Estimates from a network trained on simulations for known or invented materials.

At the ML-DFT (r2SCAN) level, KCaZn2(BO3)2F (P-31c) (at 300 K) shows a median free path of the heat carriers of 9.4 nm. According to ML-DFT (r2SCAN), orthorhombic UCd6Te4O4 (Fmm2) (300 K) has a median free path of the heat carriers of 15.6 nm. According to ML-r²SCAN+U, tetragonal LaZn2CrO5 (I4/mcm) (300 K) has a median free path of the heat carriers of 26.9 nm. According to ML-DFT (r2SCAN), triclinic Li4Ta2Al3Ni2Ir (P1) (300 K) has a median free path of the heat carriers of 86 nm. According to ML-DFT (r2SCAN), SrGa4Sb2O12 (I4/m) (at 300 K) has a median free path of the heat carriers of 17.9 nm. According to ML-DFT (r2SCAN), tetragonal lithium lutetium fluoride (I4_1/a) (300 K) has a median free path of the heat carriers of 41 nm. According to ML-DFT (r2SCAN), tetragonal Ta2Co2AlSb (I-42d) (300 K) has a median free path of the heat carriers of 112 nm. At the ML-DFT (r2SCAN) level, trigonal RbLiCuPO4 (P3_2) (300 K) shows a median free path of the heat carriers of 10.7 nm. At the ML-DFT (r2SCAN) level, BaGa2Ge3O10 (Imm2) (at 300 K) shows a median free path of the heat carriers of 23.4 nm. According to ML-DFT (r2SCAN), triclinic CuAs2Pb6F8 (P-1) (300 K) has a median free path of the heat carriers of 10.7 nm. According to ML-DFT (r2SCAN), Ba3Sn4P6 (P21/m) (at 300 K) has a median free path of the heat carriers of 18.2 nm. At the ML-r²SCAN+rVV10 level, tetragonal gadolinium oxychloride (P4/nmm) (300 K) shows a median free path of the heat carriers of 11.1 nm. At the ML-DFT (r2SCAN) level, BiLa2O4(OH) (P31) (at 300 K) shows a median free path of the heat carriers of 17.5 nm. According to ML-DFT (r2SCAN), Cu4Be3Si3O12S (P-43n) (at 300 K) has a median free path of the heat carriers of 107 nm. At the ML-r²SCAN+U level, NiOsSbO6 (P42nm) (at 300 K) shows a median free path of the heat carriers of 111 nm. At the ML-r²SCAN+rVV10 level, triclinic CsLu2S4 (P-1) (300 K) shows a median free path of the heat carriers of 26.6 nm. At the ML-DFT (r2SCAN) level, monoclinic ZrSc2O6 (C2/c) (300 K) shows a median free path of the heat carriers of 24.7 nm. According to ML-DFT (r2SCAN), orthorhombic Na2Li14Ti3O14 (Immm) (300 K) has a median free path of the heat carriers of 20.7 nm. At the ML-r²SCAN+rVV10 level, MnIn2SeS3 (P1) (at 300 K) shows a median free path of the heat carriers of 80 nm. According to ML-DFT (r2SCAN), trigonal YTiAsO6 (P-31c) (300 K) has a median free path of the heat carriers of 37 nm. According to ML-DFT (r2SCAN), tetragonal magnesium silicon nitride (I-42d) (300 K) has a median free path of the heat carriers of 146 nm. At the ML-DFT (r2SCAN) level, tetragonal Sr2Mn2OS2F2 (I4/mmm) (300 K) shows a median free path of the heat carriers of 4.3 nm. According to ML-r²SCAN+U, monoclinic MnFeGe2O6 (C2/c) (300 K) has a median free path of the heat carriers of 35.9 nm. According to ML-DFT (r2SCAN), orthorhombic ordered Sc0.5Ga0.5N (Pmc2_1) (300 K) has a median free path of the heat carriers of 95 nm. According to ML-DFT (r2SCAN), monoclinic In4PdO8 (C2/m) (300 K) has a median free path of the heat carriers of 55 nm. At the ML-r²SCAN+rVV10 level, orthorhombic germanium selenide (Cmc2_1) (300 K) shows a median free path of the heat carriers of 23.2 nm. At the ML-DFT (r2SCAN) level, monoclinic Ca2InF7 (P2_1/c) (300 K) shows a median free path of the heat carriers of 10.8 nm. According to ML-DFT (r2SCAN), rhombohedral NdLu3(BO3)4 (R32) (300 K) has a median free path of the heat carriers of 7.7 nm. According to ML-r²SCAN+U, Mg4CoNbO8 (Cmmm) (at 300 K) has a median free path of the heat carriers of 61 nm. At the ML-DFT (r2SCAN) level, monoclinic AgCa3(TiO3)4 (C2) (300 K) shows a median free path of the heat carriers of 6.7 nm. According to ML-DFT (r2SCAN), Zn2SiO4 (Fd-3m) (at 300 K) has a median free path of the heat carriers of 50 nm. According to ML-r²SCAN+U, monoclinic sodium chromium pyrophosphate (P2_1/c) (300 K) has a median free path of the heat carriers of 16.9 nm.